Estimates, from a fitted model

ML-estimated thermal conductivity k [W/(m K)]
Sm<sub>2</sub>Y<sub>4</sub>Mn<sub>3</sub>Se<sub>12</sub>, 1.49
Tl3AsO3, 0.77
Sr4Bi2O7, 1.44
Cs3BeI5, 0.471
Cd<sub>0.22</sub>Mn<sub>0.78</sub>Te, 2.13
Ag<sub>3</sub>Nb<sub>3</sub>Ge<sub>2</sub>O<sub>13</sub>, 1.07
Ti4SrBi2, 1.82
Sc3Bi5O12, 1.60